Machine-learning estimates, not calculations

At the estimated r2SCAN+rVV10 level, BaPdS2 (110) (Cmcm) on top of SrUO4 (01-12) (R-3m) shows a work of separation per unit area of 0.7 J/m^2.